Calculated results with some random noise added

monoclinic HfO2, substitutional C on the O site paired with F substituting for O at nearest-neighbour distance by approximate HSE06 => +4/+2 ionization level above the VBM 2.73 eV